- Ca4HgNb3N8 (R-3m, No. 166): ML-DFT-r2SCAN E_f -1.1 eV per atom
- Na3Cs2AmO6 (C2/m): ML-DFT-r2SCAN conduction-band effective mass 20 mₑ
- (101)-oriented Nb20Ge3P9N4 surface (Pnma, No. 62): ML-DFT-r2SCAN specific surface energy 1.8 J/m2
- LaAlxLu1−xO3 (x = 0.5)/La0.5Bi0.5In0.5Y0.5O3 heterostructure, (001) orientation, at the in-plane lattice constant of Ba0.5Ca0.5ZrO3: an ML model of a dielectric-dependent hybrid + spin-orbit coupling (remark: this method failed a lab check) valence band offset ΔEv (positive if lower in the second layer) -0.5 eV
- (001)-oriented NdNiP2 surface (I-4m2, No. 119): ML-DFT-r2SCAN vacuum work function 4.8 eV
- orthorhombic PtO2 (010) deposited on monoclinic HfZrO4 (10-2) [ferroelectric hafnia (210)]: ML-r2SCAN+rVV10 with HSE06 band edges valence band offset ΔEv (positive if lower in the substrate) 0.9 eV
- InAs/MgS1−xTex (x = 0.25) heterostructure, (110) orientation, at the in-plane lattice constant of In0.32Ga0.68As: ML-HSE06 + spin-orbit coupling (remark: this method failed a lab check) conduction band offset ΔEc (positive if lower in the first layer) 1.2 eV
- Zn0.5625Mg0.4375S0.8125Se0.1875/Zn0.9375Mg0.0625S0.75Te0.25 heterostructure, (001) orientation, at the in-plane lattice constant of Hg0.3125Mg0.6875S: ML-HSE06 + spin-orbit coupling (remark: this method failed a lab check) valence band offset ΔEv (positive if lower in the second layer) -1.0 eV
- (0001)-oriented RbK2ScV2O8 surface (P-3m1, No. 164): ML-DFT-r2SCAN specific surface energy 0.4 J/m2
- Rb2SnSiSe4 (I-42m, No. 121): ML-r2SCAN+rVV10 conduction-band effective mass 0.6 mₑ
- ZnBeSe2 (Pmn21, No. 31): ML-DFT-r2SCAN ε_inf 6.0
- Al3Sc(111) on ZrO2(001) (baddeleyite structure): ML-r2SCAN+rVV10 with HSE06 band edges Schottky barrier height for electrons 0.9 eV
- TlNbO2F2 (P31m, No. 157): ML-DFT-r2SCAN ion-clamped dielectric constant (r²SCAN) 3.8
- amorphous Be0.7Y0.3O1.15 on Si: ML-r2SCAN with hybrid band edges (remark: a learned potential made the glass; this method failed a lab check) electron tunneling barrier 2.3 eV
- LaSc3O6 (P63/m, No. 176): ML-DFT-r2SCAN static relative permittivity 18
- TiO2 (Pbcn, No. 60), Pt-for-Ti substitution, at the defect's most favorable μ limit: ML-r2SCAN with HSE06 band edges (remark: further charges may be stable) formation energy ΔEf with the Fermi level at the center of the bandgap 0.7 eV
- Hf3MnNi2Pt12Rh6 (C2/m, No. 12): ML-DFT-r2SCAN E_f -0.6 eV per atom
- (102)-oriented NaSr4BiTe3 surface (Pnma, No. 62): ML-r2SCAN+rVV10 valence band maximum below the vacuum level 3.7 eV
- BaSnTe3 (C2/m), (11-1) surface: ML-r2SCAN+rVV10 specific surface energy 0.3 J/m2
- double perovskite Ca3WO6 (010) deposited on tetragonal ZnP2 (001): ML-r2SCAN+rVV10 with HSE06 band edges valence band offset ΔEv (positive if lower in the substrate) -2.8 eV
- Ba2Ge (Pnma, No. 62), neutral Ge vacancy, Ge-rich chemical potentials: ML-DFT-r2SCAN defect formation energy 2.3 eV
- I-42d ZnGeP2(110) on P213 OsSi(110): ML-r2SCAN+rVV10 (remark: this method failed a lab check) work of separation (WoS) 2.2 J/m2
- a-B0.54Si0.29Zr0.17O1.507N0.149: ML-r2SCAN+rVV10 (remark: a learned potential made the glass) density 2.7 g/cm^3
- double perovskite Sr2SmNbO6: ML-DFT-r2SCAN conduction-band effective mass 0.9 mₑ
- cubic ScSe (100) contact to cubic C (100), fit 4: ML-r2SCAN+rVV10 with HSE06 band edges (remark: this method failed a lab check) Schottky barrier height for electrons 4.3 eV
- CaBiN2Br (Cmcm, No. 63), Br-on-N antisite defect, at the defect's most favorable μ limit: ML-r2SCAN with HSE06 band edges (remark: further charges may be stable) formation energy ΔEf with the Fermi level at the center of the bandgap 3.3 eV
- Ir(001) on Y2Si2O7(110) (thortveitite structure): ML-r2SCAN+rVV10 with HSE06 band edges Schottky barrier height for electrons 2.9 eV
- Bi (0001) on top of SiO2 (101) (α-cristobalite structure): ML-r2SCAN+rVV10 with HSE06 band edges Schottky barrier height for electrons 3.5 eV
- ICa4P8 (C2/m, No. 12), I vacancy, at the defect's most favorable μ limit: ML-r2SCAN with HSE06 band edges (remark: further charges may be stable) formation energy ΔEf with the Fermi level at the center of the bandgap 1.0 eV
- (041)-oriented Ca8Rh3Pd2 surface (Cmmm, No. 65): ML-DFT-PBEsol vacuum work function 2.8 eV
- PbTixGe1−xO3 (x = 0.25)/BiGaO3 heterostructure, (001) orientation, at the in-plane lattice constant of LaAl0.75Sc0.25O3: an ML model of a dielectric-dependent hybrid + spin-orbit coupling (remark: this method failed a lab check) valence band offset ΔEv (positive if lower in the second layer) -0.1 eV
- Cu3Co4ZrO12 (Immm, No. 71): ML-r2SCAN+U plasma frequency 1.1 eV